Estimates, from a fitted model

For each compound: ML-estimated thermal conductivity [W/(m K)]; ML-estimated bulk modulus [GPa]; ML-estimated atomic volume [Å³]; ML-estimated melting point T_m [K]; ML-estimated highest Γ-point phonon frequency [cm⁻¹]
K3AgTe2 1.1, 16.3, 39.9, 990, 172
CsCa₀.₆Ba₀.₄I₃ 0.45, 13.1, 47.7, 960, 163
Ti2Ag5NO8 0.73, 85, 13.30, 1000, 947
YTlP₂O₇ 1.8, 51, 14.94, 1300, 1164
NaSi3AlS8 1.3, 26.5, 22.8, 1000, 649
NaGaS₂ 3.5, 36.0, 22.3, 1200, 386
MgSnAs₂ 5.6, 54, 27.1, 1100, 300
K₃Y₂I₉ 0.56, 11.9, 42.8, 880, 177
LaSiNO5 3.0, 92, 12.63, 1400, 1387
Ag3NbS3.82Se0.18 (P-43m) 0.9, 26.6, 25.3, 1100, 414
TiCoBi 14, 128, 18.01, 1500, 246
GdCdMnO 3.7, 91, 16.97, 1500, 369
InErTbLu₀.₉₇Eu₀.₀₃Si₄O₁₄ 3.4, 160, 12.73, 2100, 1057
Ba₂Cu(OF)₂ 3.0, 78, 16.36, 1500, 487
RbY(CrO₄)₂ 2.9, 47.6, 15.69, 1300, 974
CuCdS₂ 4.1, 69, 20.7, 1200, 329
SmI₃O₉ 1.1, 46.8, 15.43, 920, 806
ErAlCo 12, 91, 17.71, 1400, 320
Ca₀.₉₈Be₀.₀₂Te 4.6, 41.6, 31.9, 2100, 200
K6Be2Pt3F22 1.1, 26.6, 14.55, 760, 718
ZnSb2Te4 0.80, 30.3, 30.9, 780, 175
MoS0.43Se1.57 (P63/mmc) 26, 48.5, 19.57, 1500, 421
Nb4SbO4 6.2, 177, 14.13, 2000, 616
GdCl₂ 2.0, 32.3, 25.8, 1100, 245